# Estimates from a network trained on simulations

When CdSc2Te4 (Fd-3m) is calculated with ML-r²SCAN, the r2SCAN-calculated ε_inf is 9.8. We ran ML-r²SCAN on a neutral vacancy on the N sublattice in orthorhombic Ca7TiN6 (Ibam, orthorhombic) (N-rich) and found that its defect formation enthalpy ΔHf is 3.15 eV.